Machine-learning estimates, not calculations

Compound; Case; Theory; Remark; Ε(0/-2) − E_V [eV]
monoclinic HfO2; Li_Hf-P_Hf complex; ML-estimated HSE06; shallow levels aren't counted; 1.62